formula  symmetry  method  rigidity modulus [GPa]
Bi3ScO7  #20  ML-r2SCAN  56
CoP2O4·4H2O  P-1  ML-r²SCAN+U+rVV10  17.5
Sr2Mn3Nb3Cr7O28  #2  ML-r²SCAN+U  76
LiFe3O2Cl6  P21/m  ML-r²SCAN+U  12.7
TaIrSi  #62  ML-r2SCAN  140
TaGePtAuO8  #2  ML-r2SCAN  79
Ti8Al2In3Ga3  #47  ML-r2SCAN  71
Sc3Pd2Al4  #12  ML-r2SCAN  57
Y4MnS2  #63  ML-r²SCAN+rVV10  40.4
Cu2HgO4  P42/mmc  ML-r²SCAN+U  20.0
TaBO4  I41/amd  ML-r2SCAN  169
ScWO3N  #76  ML-r2SCAN  77